Surrogate-model predictions

Pm-3m TbMg(100) on Pm-3m NiAl(110) by ML-estimated r2SCAN+rVV10 → W_sep 2.6 J/m²
NdCd(110) on Co2MnGe(110) by ML-estimated r2SCAN+rVV10 → W_sep 3.1 J/m²
P4/mmm PdHg(101) on I4/mmm NbPd3(101) by ML-estimated r2SCAN+rVV10 → W_sep 3.2 J/m²
TiSe2(0001) on WSe2(0001) by ML-estimated r2SCAN+rVV10 (remark: this method failed a lab check: work of separation) → W_sep 0.3 J/m²
Ba3V2O8(01-12) on PrScO3(100) by ML-estimated r2SCAN+rVV10 → W_sep 1.2 J/m²
Bi2TeO6(010) on Ba4Sb2O(001) by ML-estimated r2SCAN+rVV10 → W_sep 1.3 J/m²
Pm-3m HoTl(111) on P63/mmc Hf(0001) by ML-estimated r2SCAN+rVV10 → W_sep 2.7 J/m²
Y2BiO2(103) on Ti5Se4(100) by ML-estimated r2SCAN+rVV10 → W_sep 0.6 J/m²
Ni3Si(110) on BaSnO3(110) by ML-estimated r2SCAN+rVV10 (remark: this method failed a lab check: work of separation) → W_sep 2.3 J/m²
Nb5N6(10-10) on CuAu(001) by ML-estimated r2SCAN+rVV10 → W_sep 3.1 J/m²
ZrTe(10-11) on Ir2Si(010) by ML-estimated r2SCAN+rVV10 → W_sep 3.3 J/m²
LiPb(10-11) on cubic C(110) by ML-estimated r2SCAN+rVV10 (remark: this method failed a lab check: work of separation) → W_sep 1.7 J/m²